Estimates from a network trained on simulations for known or invented materials (not simulated directly).

crystalline TaWN2 on amorphous Al2O3 was studied in ML-r2SCAN meta-GGA (remark: a learned potential made the glass; this method failed a lab check), where its EWF equals 4.8 eV. rhombohedral RbCrSe₂ (No. 160) was studied in ML-r2SCAN+rVV10, where its heat of formation equals -1.1 eV atom⁻¹. Within ML-r2SCAN meta-GGA, orthorhombic ScPtGa₂ (No. 62) is found to have a resistivity ρ at 300 K of 41 uOhm cm. an Os(0001) coating on β-gallia-structured Ga₂O₃(100) was studied in ML-r2SCAN+rVV10 with HSE06 band edges, where its Schottky barrier to the conduction band equals 0.6 eV. an Y₂C contact to BAs(001) was studied in ML-r2SCAN with HSE06 band edges (remark: this method failed a lab check), where its Schottky barrier to the conduction band equals 1.1 eV. monoclinic KTlAgCl₆ (No. 5) was studied in ML-r2SCAN+rVV10, where its CBM effective mass equals 16 m0. Interstitial cadmium (Cdᵢ) diffusion in tetragonal CdAl₃Sb₅ (No. 81) (ion charge: 3, path: the easiest) was studied in ML-r2SCAN on a learned potential's paths, where its Em equals 0.4 eV. tetragonal Sr₃MoTe₅ (No. 140) was studied in ML-GGA-PBEsol, where its resistivity ρ at 300 K equals 135 uOhm cm. P-6m2 TaN(10-10) on P-4m2 AlInP2(112) [zincblende (110)] was studied in ML-r2SCAN+rVV10 with HSE06 band edges (remark: this method failed a lab check), where its Schottky barrier to the conduction band equals 1.0 eV. Within ML-r2SCAN meta-GGA, a Pt₃Pb contact to InGaP₂(001) is found to have an interface energy per unit area of -0.5 J m⁻². The (010) surface plane of monoclinic Mg₂TaN₃ (No. 14) was studied in ML-r2SCAN meta-GGA, where its E_vac − E_VBM equals 4.5 eV. Within ML-r2SCAN+rVV10 with HSE06 band edges, MgCl₂(0001) on HfSiO₄(101) is found to have a valence-band edge of MgCl₂ above that of HfSiO₄ of -2.2 eV.